Estimates for ideal, clean interfaces

rhombohedral NiS (11-20) deposited on orthorhombic Cu3Sn (001) by ML-predicted r2SCAN+rVV10 → work per unit area to separate the interface into two free surfaces 1.38 J/m2
NiAs-type RhTe (10-10) deposited on trigonal SrMg2Sb2 (0001) by ML-predicted r2SCAN+rVV10 (remark: this method failed a lab check: work of separation) → work per unit area to separate the interface into two free surfaces 0.58 J/m2